Estimates, from a fitted model

Columns: ML-estimated isotropic shear modulus [gigapascals]; ML-estimated Debye temperature Θ_D [kelvin]
Cl11O5Y7 = 23.2 280
Ti4V2Ge5 = 95 460
Sn5Si3 = 33.2 290
Ta2AlSi = 103 360
Cs2Ni2O5Si = 23.0 280
MnNbV = 68 400
CRh3Sm = 66 320
CuO12Rb2Sb2V2 = 33.6 350